We used a machine-learned model to estimate what the named method would give for every value below; these are not calculations or measurements. Some random noise has been added.

When O on Te's site next to interstitial Ti in zinc-blende CdTe (F-43m) is treated with ML-predicted HSE06, the association energy (neutral defects, energy released on pairing) is about 2.0 eV.
Method: ML-predicted HSE06; property: binding energy (separated minus paired, all defects neutral); structure: a pair of adjacent defects in monolayer MoTe2 comprising the Au-on-Te substitution and the V_Mo defect; value: 1.6 eV.
With the ML-predicted HSE06 functional, the pair binding energy (neutral pair from neutral constituents, energy released on pairing) for Au_C-S_C in carbon (C) (Fd3̄m, cubic) works out to 3.0 eV.
In this work, the association energy (neutral defects, positive = bound) for C on O's site next to interstitial Co in rutile GeO2 (P42/mnm) at the ML-predicted HSE06 level is 4.1 eV.
With ML-predicted HSE06, the pairing energy (energy released on pairing) for neutral pair from neutral constituents for the S interstitial paired with a S-on-O substitution in MgO is about 0.1 eV.
Note that the ML-predicted HSE06 pairing energy (neutral pair from neutral constituents, isolated defects minus complex) for Ta_{i}-Ru_{i} in zinc-blende ZnS (No. 216) is 3.1 eV.
This section concerns the complex formed by a substitutional silicon impurity at the oxygen site and a substitutional bromine impurity at the oxygen site in corundum (Al₂O₃), whose complex binding energy (> 0 is attractive) for neutral pair from neutral constituents in ML-predicted HSE06 is 4.25 eV.
